Within ML-DFT (r2SCAN), a neutral Mg vacancy in Mg3CaRuO6 (space group R-3c) (Mg-rich) is found to have a change of net moment of 1.31 μB.

A neutral Co vacancy in rhombohedral Co₁₂YP₆ (space group R3̄m) (Co-rich regime) was studied in ML-DFT (r2SCAN), where its change of net moment equals -1.08 μB.

Within ML-r²SCAN+U, a neutral O vacancy in trigonal RbAl(SO₄)₂ (rubidium aluminum sulfate) (space group P3̄) (O-rich regime) is found to have a change of net moment of 0.00 μB.

Within ML-DFT (r2SCAN), a neutral Ca vacancy in orthorhombic CaMgSi (calcium magnesium silicide) (space group Pnma) (Ca-rich regime) is found to have a change of net moment of 0.00 μB.

A neutral O vacancy in monoclinic Ru₇Bi₂₁LuO₅₀ (space group C2) (O-rich regime) was studied in ML-DFT (r2SCAN), where its change of net moment equals 0.04 μB.

Within ML-DFT (r2SCAN), a neutral Mn vacancy in MnGe (space group C2/m) (Mn-rich) is found to have a change of net moment of 3.45 μB.

Within ML-r²SCAN+rVV10, a neutral Be vacancy in tetragonal GaBe₂AgTe₄ (space group I4̄2m) (Be-rich regime) is found to have a change of net moment of 0.01 μB.

A neutral Ca vacancy in monoclinic ordered CaTe₀.₂Se₀.₈ (space group P2/m) (Ca-rich regime) was studied in ML-DFT (r2SCAN), where its change of net moment equals 0.00 μB.

Within ML-DFT (r2SCAN), a neutral Y vacancy in tetragonal TiScY₂C₄ (space group P4/mmm) (Y-rich regime) is found to have a change of net moment of 0.00 μB.

A neutral Sc vacancy in rhombohedral VSc₂PO₈ (space group R3) (Sc-rich regime) was studied in ML-DFT (r2SCAN), where its change of net moment equals 1.14 μB.

Within ML-r²SCAN+rVV10, a neutral S vacancy in rhombohedral Tc₃Th₈Te₄S (space group R3̄m) (S-rich regime) is found to have a change of net moment of 0.00 μB.

Within ML-DFT (r2SCAN), a neutral Au vacancy in AuSi2P3 (space group Cm) (Au-rich) is found to have a change of net moment of 0.00 μB.